Estimated by a model fitted to DFT

Y2O3 (Ia-3), Mn interstitial, q = +4, bixbyite by surrogate HSE06 => migration barrier 1.8 eV
TiO2 (I41/amd), Pt migration by the interstitial mechanism, anatase, charge 0 by ML-predicted r2SCAN => migration energy 1.26 eV
Ru (P63/mmc), Cr_Ru–V_Ru complex, hcp by surrogate r2SCAN => migration barrier 2.15 eV
TiN (Fm-3m), Ba migration by the vacancy mechanism, rock-salt, on N's site, paired with a vacancy of N by surrogate r2SCAN => long-range migration barrier 3.73 eV
GaP (F-43m), Be hopping via vacancies, zinc-blende, on Ga's site, paired with a vacancy of Ga, charge -4 by ML-HSE06 => kinetic barrier to long-range diffusion 2.08 eV
ZnSe, Sn atom at an interstitial site in charge state 0, zinc-blende by ML-r2SCAN => migration barrier 0.71 eV
WS2 (P63/mmc), vanadium migration by the interstitial mechanism, bulk 2H, charge 0 by surrogate r²SCAN => migration barrier 1.37 eV
bixbyite Sc2O3, diffusing Mn interstitials in charge state +2 by surrogate r2SCAN => migration barrier 1.12 eV
tetragonal ZrO2, +2 state of Sn atom at an interstitial site by ML-predicted r2SCAN => energy barrier for diffusion (excluding formation) 1.97 eV
garnet Y3Al5O12, Ca atom at an interstitial site carrying total charge +2 by surrogate r2SCAN => hopping barrier for long-range diffusion 0.89 eV
Cu, Cd_Cu–V_Cu pair, fcc by estimated r2SCAN => kinetic barrier to long-range diffusion 0.85 eV
La2O3 (P-3m1), Br migration by the interstitial mechanism, hexagonal, charge -1 by ML-estimated r2SCAN => migration energy 0.92 eV
Pt (Fm-3m), Nb(Pt) diffusing via V(Pt), fcc by ML-predicted r2SCAN => migration barrier 1.43 eV
ZnO (P63mc), N hopping via vacancies, wurtzite, on O's site, paired with a vacancy of O, charge -1 by ML-HSE06 => rate-limiting migration barrier 2.84 eV
YF3, diffusing Ge interstitials, q = +2, orthorhombic by ML-estimated HSE06 => migration barrier 1.33 eV
SiC (F-43m), N_C-V_C pair in charge state 0, 3C by ML-predicted HSE06 => activation energy for migration 3.83 eV
bulk 2H-MoS2, +1 state of interstitially diffusing Re by ML-HSE06 => migration energy 1.53 eV
bixbyite In2O3, +3 state of Bi interstitial by surrogate r2SCAN => migration energy 1.63 eV
GeO2, Mo interstitial carrying total charge 0, rutile by estimated r2SCAN => diffusion barrier 1.71 eV
BeO (P63mc), Cu on the Be site paired with a Be vacancy carrying total charge -4, wurtzite by ML-estimated r2SCAN => diffusion barrier 1.87 eV
Si2N2O (Cmc21), interstitially diffusing Zr with charge +4, orthorhombic by ML-estimated HSE06 => kinetic barrier to long-range diffusion 1.56 eV
zinc-blende InP, S interstitial carrying total charge +2 by ML-predicted HSE06 => migration barrier 1.37 eV
GaAs (F-43m), As-site Si with an adjacent As vacancy in the -2 charge state, zinc-blende by ML-estimated r2SCAN => long-range migration barrier 2.73 eV
ZnS (F-43m), As migration by the interstitial mechanism, zinc-blende, charge +3 by ML-predicted HSE06 => diffusion barrier 1.27 eV
HfSiO4 (I41/amd), +3 state of the Mn interstitial, zircon-type by ML-r2SCAN => activation energy for migration 0.64 eV
Ge (Fd-3m), interstitially diffusing Nb, q = +2, diamond-cubic by ML-r2SCAN => migration barrier 1.47 eV
fcc Al, Ni_Al with a neighbouring V_Al by ML-r2SCAN => migration barrier 0.96 eV
β-Ga2O3, Re on Ga moving with a neighbouring V_Ga with charge -3 by ML-r2SCAN => activation energy for migration 2.54 eV
CdTe, Sb_Cd–V_Cd complex with charge +1, zinc-blende by ML-predicted r2SCAN => diffusion barrier 1.64 eV
ZnTe, interstitial vanadium diffusion, 1+ charge state by surrogate r2SCAN meta-GGA => migration barrier 0.86 eV
ZrN (Fm-3m), Mg_Zr with a neighbouring V_Zr, rock-salt by ML-r2SCAN => migration barrier 3.59 eV
CoSi2 (Fm-3m), Zn_Si-V_Si pair, fluorite-type by surrogate r2SCAN => migration barrier 1.76 eV